Machine-learning estimates (not simulated directly):

With ML-r2SCAN, we obtain for Ti<sub>14</sub>CoIr (Cmmm) an atomisation energy per atom including spin-orbit effects of 4.9 eV/atom.
With ML-r2SCAN, we obtain for MgZn<sub>4</sub>CdF<sub>12</sub> (Immm) an atomisation energy per atom including spin-orbit effects of 3.8 eV/atom.
Calculations on TePd2SeSO (P3m1) with ML-r2SCAN+rVV10 yield an atomisation energy per atom including spin-orbit effects of 3.7 eV/atom.
With ML-r2SCAN, we obtain for Sr<sub>4</sub>La<sub>5</sub>C<sub>18</sub> (P4/mmm) an atomisation energy per atom including spin-orbit effects of 6.2 eV/atom.
Calculations on Mg<sub>2</sub>Ag<sub>9</sub>Zn (P4/mmm) with ML-r2SCAN yield an atomisation energy per atom including spin-orbit effects of 2.7 eV/atom.
Calculations on BaHf<sub>2</sub>F<sub>11</sub> (Cm) with ML-r2SCAN yield an atomisation energy per atom including spin-orbit effects of 5.5 eV/atom.
With ML-r2SCAN, we obtain for Zn<sub>10</sub>Ni<sub>5</sub>Sb<sub>6</sub>P (Pmc2<sub>1</sub>) an atomisation energy per atom including spin-orbit effects of 2.7 eV/atom.
With ML-r2SCAN, we obtain for Sn<sub>2</sub>CS (R3m) an atomisation energy per atom including spin-orbit effects of 4.1 eV/atom.
Calculations on Sr<sub>2</sub>La<sub>3</sub>Mn<sub>5</sub>Ga<sub>5</sub>Ru<sub>2</sub>Rh<sub>3</sub> (Pmmm) with ML-r2SCAN yield an atomisation energy per atom including spin-orbit effects of 4.2 eV/atom.
Calculations on Ir<sub>6</sub>AgSc (I4/mmm) with ML-r2SCAN yield an atomisation energy per atom including spin-orbit effects of 5.9 eV/atom.
Calculations on LiH<sub>2</sub>OI (P2) with ML-r2SCAN+rVV10 yield an atomisation energy per atom including spin-orbit effects of 3.3 eV/atom.
Calculations on Nd<sub>2</sub>ScNbO<sub>6</sub> (Fm-3m) with ML-r2SCAN yield an atomisation energy per atom including spin-orbit effects of 6.9 eV/atom.